Machine-learning estimates, not calculations

crystal & method & remark & interfacial work of separation [J m⁻²] \\
\hline
rhombohedral Pt$_{2}$Te$_{3}$(0001) deposited on rhombohedral KPrO$_{2}$(0001) & ML-r²SCAN+rVV10 & this method failed a lab check: work of separation & 0.34 \\
rhombohedral InF$_{3}$(0001) deposited on rhombohedral TeO$_{3}$(10$\bar{1}$1) & ML-r²SCAN+rVV10 & - & 0.95 \\
Li(110) on K-ended KMgF3(001) (cubic perovskite structure) & ML-r²SCAN+rVV10 & this method failed a lab check: a work of adhesion's change between two substrates & 0.48 \\
TiSi$_{2}$(010) (Fddd) deposited on trigonal BaMg$_{2}$Bi$_{2}$(0001) & ML-r²SCAN+rVV10 & this method failed a lab check: work of separation & 1.57 \\
cubic Bi$_{2}$Ru$_{2}$O$_{7}$(110) deposited on cubic SrTl(110) & ML-r²SCAN+rVV10 & - & 2.4 \\
cubic Pd(110) deposited on tetragonal Ca$_{4}$P$_{2}$O(101) & ML-r²SCAN+rVV10 & this method failed a lab check: work of separation & 2.65 \\
tetragonal WSi$_{2}$(101) deposited on tetragonal BaO$_{2}$(110) & ML-r²SCAN+rVV10 & this method failed a lab check: work of separation & 3.03 \\
P63/m Ti3Se4(11-20) on Pnma Co2Si(101) & ML-r²SCAN+rVV10 & - & 2.23 \\
cubic TmAu(111) deposited on orthorhombic NiSi(001) & ML-r²SCAN+rVV10 & - & 3.09 \\
Os(0001) on a Ga-ended Ti$_{2}$GaC(0001) (211 MAX structure) substrate & ML-r²SCAN+rVV10 & this method has passed no lab check, and failed one on pairs that react & 4.18 \\
rhombohedral Sb(0001) deposited on orthorhombic V$_{3}$B$_{4}$(001) & ML-r²SCAN+rVV10 & - & 2.24 \\
I4mm Pb2ZrTiO6(100) [perovskite (110)] on P42/mnm SnO2(100) & ML-r²SCAN+rVV10 & - & 2.3 \\
Mg(0001) on LaInO3(001) (orthorhombic perovskite structure) & ML-r²SCAN+rVV10 & this method failed a lab check: a work of adhesion's change between two substrates & 2.17 \\
orthorhombic Nb$_{3}$B$_{4}$(001) deposited on tetragonal FeF$_{2}$(001) & ML-r²SCAN+rVV10 & this method failed a lab check: work of separation & 2.48 \\
tetragonal Cr$_{5}$B$_{3}$(112) deposited on cubic VTc(100) & ML-r²SCAN+rVV10 & - & 5.7 \\
orthorhombic Hf$_{3}$AlN(010) deposited on cubic YH$_{2}$(111) & ML-r²SCAN+rVV10 & - & 2.27 \\